Estimates for ideal, clean interfaces

compound; theory; remark; W_sep [J/m^2]
RbI(100) on a CaCd2P2(0001) substrate; ML-estimated r²SCAN+rVV10; -; 0.34
MoO3(100) on a TmOI(001) substrate; ML-estimated r²SCAN+rVV10; -; 0.21
Ti5Si3(10-10) on a ZnSnSb2(110) substrate; ML-estimated r²SCAN+rVV10; this method failed a lab check: work of separation; 2.33
NbPd3(001) on an Ir3Si(101) substrate; ML-estimated r²SCAN+rVV10; -; 5.33
HfC(100) on an Y2C3(110) substrate; ML-estimated r²SCAN+rVV10; -; 2.13
Nb4O5(201) on a Rh2P(111) substrate; ML-estimated r²SCAN+rVV10; -; 2.02
Pnma Ru2Si(010) on Pna21 LiB3O5(100); ML-estimated r²SCAN+rVV10; this method failed a lab check: work of separation; 0.79
CaAg(010) on a MoP2(010) substrate; ML-estimated r²SCAN+rVV10; -; 1.84
Fm-3m Ir(100) on I4/mmm SrGa4(112); ML-estimated r²SCAN+rVV10; -; 4.06
HfIr3(111) on an YbPd(111) substrate; ML-estimated r²SCAN+rVV10; -; 3.22
Ti5Al2C3(0001) on a Ta5N6(0001) substrate; ML-estimated r²SCAN+rVV10; -; 2.66
Ni(111) on baddeleyite-structured ZrO2(−111); ML-estimated r²SCAN+rVV10; this method failed a lab check: a work of adhesion's change between two substrates; 1.47
tetragonal YSi2(101) on an Au(110) substrate; ML-estimated r²SCAN+rVV10; -; 2.79
Zr3O(10-11) on a HoHg(100) substrate; ML-estimated r²SCAN+rVV10; -; 2.88
Ca(001) on Al-ended LiAlO2(101); ML-estimated r²SCAN+rVV10; this method failed a lab check: a work of adhesion's change between two substrates; 1.92
CuAu(101) on ε-TaN-structured TaN(11−20); ML-estimated r²SCAN+rVV10; this method has passed no lab check, and failed one on pairs that react; 1.57